Calculated results with some random noise added

Task: estimate the approximate r2SCAN result for the +1 state of Ti_i in zinc-blende ZnTe (unpaired electrons: 3).
Answer: hopping barrier for long-range diffusion (in all three dimensions) 1.32 eV

Task: estimate the approximate r2SCAN result for Co_i(0) in Y3Al5O12 (Ia-3d) (garnet, unpaired electrons: 1).
Answer: long-range migration barrier (in all three dimensions) 0.38 eV

Task: estimate the approximate HSE06 result for interstitial Pt [+2] in α-quartz SiO2.
Answer: rate-limiting migration barrier (along [0 0 1]) 0.97 eV

Task: estimate the approximate HSE06 result for mobile interstitial Mn carrying total charge +2 in monoclinic ZrO2 (unpaired electrons: 3) (remark: If the spin changes on the way, to 5 unpaired electrons, the barrier in r2SCAN could be as low as 2.84 eV; If the spin changes on the way, to 5 unpaired electrons, the barrier in HSE06 could be as low as 2.46 eV).
Answer: migration energy (along [1 0 1]) 3.41 eV

Q: What does approximate HSE06 give for Pd migration by the interstitial mechanism in HfO2 (P21/c) (monoclinic, charge +2)?
A: The energy barrier for diffusion (excluding formation) (within the (1 0 0) plane) is 4.06 eV.

Q: What does approximate r2SCAN give for the -1 state of B_int in AlAs (zinc-blende)?
A: The activation energy for migration (in all three dimensions) is 0.7 eV.

Task: estimate the approximate r2SCAN result for diffusing Br interstitials in charge state -1 in SiC (P63mc) (4H).
Answer: migration barrier (within the (0 0 1) plane) 0.69 eV

Task: estimate the approximate HSE06 result for the Cu interstitial in charge state +1 in θ-Al2O3.
Answer: energy barrier for diffusion (excluding formation) (along [0 1 0]) 0.16 eV

Q: What does approximate r2SCAN give for interstitially diffusing Mg [+2] in Hf0.5Zr0.5O2 in hafnia's polar orthorhombic form, with Hf and Zr in alternate (001) planes?
A: The energy barrier for diffusion (excluding formation) (along [1 0 0]) is 2.44 eV.

Q: What does approximate r2SCAN give for the +2 state of Zn atom at an interstitial site in bulk hexagonal BN?
A: The migration barrier (within the (0 0 1) plane) is 0.34 eV.

Q: What does approximate HSE06 give for the -3 state of Ga substituting La and migrating via a La vacancy in hexagonal La2O3?
A: The rate-limiting migration barrier (within the (0 0 1) plane) is 1.36 eV.

Q: What does approximate r2SCAN give for interstitial Hf atoms carrying total charge +4 in SnO2 (rutile)?
A: The activation energy for migration (along [0 0 1]) is 1.19 eV.

Q: What does approximate r2SCAN give for mobile interstitial Sn in the 0 charge state in Si2N2O (Cmc21) (orthorhombic)?
A: The migration enthalpy (along [0 0 1]) is 1.48 eV.

Task: estimate the approximate r2SCAN result for Ni(i)(+2) in rutile GeO2 (unpaired electrons: 2) (remark: By the program's test, r2SCAN's top is a crossing of two electronic states, and not a smooth saddle).
Answer: diffusion barrier (along [0 0 1]) 1.34 eV

Task: estimate the approximate r2SCAN result for H interstitial with charge +1 in CaF2 (fluorite-type).
Answer: migration energy (in all three dimensions) 0.41 eV

Q: What does approximate r2SCAN give for diffusing Fe interstitials in charge state +1 in YOF (R-3m) (rhombohedral, unpaired electrons: 3)?
A: The hopping barrier for long-range diffusion (within the (0 0 1) plane) is 2.38 eV.

Q: What does approximate r2SCAN give for Al on the Y site paired with a Y vacancy in the -3 charge state in Y2O3 (bixbyite)?
A: The migration barrier (in all three dimensions) is 2.39 eV.

Q: What does approximate HSE06 give for vacancy-mediated Mg_Ga (V_Ga partner) in the -4 charge state in GaSb (F-43m) (zinc-blende) (remark: The guest and the vacancy have formal charges of one sign, so they may repel, and be kept together only by the definition; In r2SCAN a form with the empty site further from the guest, or the host further rearranged, lies up to 0.1 eV below the lowest compact form; The r2SCAN search in 128 sites also met a path whose top is at only about 1.6 eV)?
A: The rate-limiting migration barrier (in all three dimensions) is 1.69 eV.

Q: What does approximate r2SCAN give for As interstitial, q = -1 in bulk 2H-WS2 (remark: In r2SCAN a form with the displaced host atom further from the guest, or the host further rearranged, lies up to 0.3 eV below the lowest compact form)?
A: The migration barrier (within the (0 0 1) plane) is 0.92 eV.

Q: What does approximate r2SCAN give for the interstitial Pt atom carrying total charge +2 in Ga2O3 (β-phase)?
A: The migration barrier (along [0 1 0]) is 1.46 eV.

Q: What does approximate r2SCAN give for W(Mo) diffusing via V(Mo) in Mo (Im-3m) (bcc)?
A: The hopping barrier for long-range diffusion (in all three dimensions) is 2.68 eV.

Task: estimate the approximate HSE06 result for the interstitial H atom in charge state +1 in zinc-blende BAs.
Answer: kinetic barrier to long-range diffusion (in all three dimensions) 0.52 eV

Q: What does approximate r2SCAN give for interstitial silver diffusion in C (Fd-3m) (diamond-cubic, charge +1)?
A: The migration energy (in all three dimensions) is 4.22 eV.

Task: estimate the approximate r2SCAN result for diffusing Cu interstitials carrying total charge +2 in YF3 (Pnma) (orthorhombic, unpaired electrons: 1).
Answer: energy barrier for diffusion (excluding formation) (along [0 1 0]) 1.59 eV